Surrogate-model predictions

Within estimated r2SCAN+rVV10, Pm-3m ScPd3(111) on P6/mmm YCo5(0001) is found to have a work of interfacial separation of 3.79 J/m².